Machine-learning estimates, not calculations

formula & functional & remark & work of separation [J/m²] \\
\hline
CoGa (110)/Y2C3 (100) & surrogate r2SCAN+rVV10 & - & 2.23 \\
CaMg2As2 (0001)/tetragonal GeO2 (101) & surrogate r2SCAN+rVV10 & - & 1.05 \\
HfGe2 (010)/Y6WO12 (10-11) & surrogate r2SCAN+rVV10 & this method failed a lab check: work of separation & 1.55 \\
Ta2B (101)/FeP2 (001) & surrogate r2SCAN+rVV10 & this method failed a lab check: work of separation & 4.24 \\
TaSb2 (10-1)/BaTe2 (100) & surrogate r2SCAN+rVV10 & this method failed a lab check: work of separation & 0.61 \\
BaCeO3 (010)/CaBr2 (010) & surrogate r2SCAN+rVV10 & - & 0.61 \\
CoPt (001)/Yb (100) & surrogate r2SCAN+rVV10 & - & 3.51 \\
I41/amd LuVO4(100) on Fm-3m K2O(110) & surrogate r2SCAN+rVV10 & - & 1.18 \\
TaRu (110)/SiO2 (001) [I-42d] & surrogate r2SCAN+rVV10 & this method failed a lab check: work of separation & 2.88 \\
PbS (100)/SrHfO3 (010) & surrogate r2SCAN+rVV10 & - & 1.36 \\
ScB12 (100)/Ti3O (10-11) & surrogate r2SCAN+rVV10 & - & 4.8 \\
AcCl3 (10-10)/RbTmO2 (10-14) & surrogate r2SCAN+rVV10 & - & 0.59 \\
Ge3N4 (10-10)/MgAl2O4 (110) & surrogate r2SCAN+rVV10 & - & 2.41 \\
CuInSe2 (110)/BiOI (001) & surrogate r2SCAN+rVV10 & - & 0.23 \\
P-4m2 InGaSb2(100) [zincblende (110)] on P213 FeSi(110) & surrogate r2SCAN+rVV10 & - & 2.14 \\
1T'-MoTe2 (001)/Cs2GeF6 (111) & surrogate r2SCAN+rVV10 & this method failed a lab check: work of separation & 0.18 \\